Hg2S9Sc6Se4Zn2 (space group P21), evaluated at temperature T = 300 K / ML-r2SCAN+rVV10 / lattice thermal conductivity without isotope scattering 1.40 W/mK
Yb3Ge5/CdSe (0001) / ML-r2SCAN / specific interfacial energy -0.68 J m⁻²
Te in hcp Co at 450 K / ML-r2SCAN / grain boundary segregation free energy -0.79 eV
Al9HgNa7O9Se9 (space group P21/c) / ML-r2SCAN+rVV10 / predicted bandgap energy 2.41 eV